At the ML-DFT (r2SCAN) level, the HfO2–crystalline NbTaN2 interface (remark: a learned potential made the glass; this method failed a lab check) shows a WF_eff of 4.5 eV.
At the ML-DFT (r2SCAN) level, the HfO2–Tc3Ti interface (remark: a learned potential made the glass; this method failed a lab check) shows a WF_eff of 4.0 eV.
At the ML-DFT (r2SCAN) level, crystalline Hf3Ti on amorphous ZrO2 (remark: a learned potential made the glass; this method failed a lab check) shows a WF_eff of 3.6 eV.
At the ML-DFT (r2SCAN) level, Sc3Pt on amorphous Al2O3 (remark: a learned potential made the glass; this method failed a lab check) shows a WF_eff of 3.4 eV.
At the ML-DFT (r2SCAN) level, the HfO2–NbMo interface, with 4.5 interfacial O atoms per nm² (remark: a learned potential made the glass; this method failed a lab check) shows a WF_eff of 4.1 eV.
At the ML-DFT (r2SCAN) level, the HfO2–Zn3Al interface (remark: a learned potential made the glass; this method failed a lab check) shows a WF_eff of 3.6 eV.
At the ML-DFT (r2SCAN) level, the Al2O3–crystalline PdRu interface (remark: a learned potential made the glass; this method failed a lab check) shows a WF_eff of 5.0 eV.
At the ML-DFT (r2SCAN) level, the Al2O3–BeNb interface (remark: a learned potential made the glass; this method failed a lab check) shows a WF_eff of 3.8 eV.
At the ML-DFT (r2SCAN) level, the Al2O3–crystalline Nb3ZrC4 interface (remark: a learned potential made the glass; this method failed a lab check) shows a WF_eff of 4.0 eV.
At the ML-DFT (r2SCAN) level, the Al2O3–crystalline TaZrN2 interface (remark: a learned potential made the glass; this method failed a lab check) shows a WF_eff of 4.5 eV.
At the ML-DFT (r2SCAN) level, the HfO2–Bi3Sr interface, with 2 interfacial O atoms per nm² (remark: a learned potential made the glass; this method failed a lab check) shows a WF_eff of 4.1 eV.
At the ML-DFT (r2SCAN) level, the ZrO2–Nb3V interface (remark: a learned potential made the glass; this method failed a lab check) shows a WF_eff of 3.9 eV.
At the ML-DFT (r2SCAN) level, the ZrO2–crystalline Nb3ZrC4 interface (remark: a learned potential made the glass; this method failed a lab check) shows a WF_eff of 4.0 eV.
At the ML-DFT (r2SCAN) level, NiV on amorphous ZrO2 (remark: a learned potential made the glass; this method failed a lab check) shows a WF_eff of 4.1 eV.
At the ML-DFT (r2SCAN) level, W3Tc on amorphous Al2O3 (remark: a learned potential made the glass; this method failed a lab check) shows a WF_eff of 4.1 eV.
According to ML-DFT (r2SCAN), the HfO2–crystalline Ag3Mo interface (remark: a learned potential made the glass; this method failed a lab check) has a WF_eff of 4.2 eV.